Surrogate-model predictions

estimated r2SCAN+rVV10 gives TiTc (110) (Pm$\bar{3}$m) on a Sr$_2$SnS$_4$ (010) (Ama2) substrate (remark: this method failed a lab check: work of separation) an interfacial work of separation of 1.61 J m-2.

estimated r2SCAN+rVV10 predicts that P6/mmm YB2(10-11) on Fm-3m CsH(100) (remark: this method failed a lab check: work of separation) has an interfacial work of separation of 0.75 J m-2.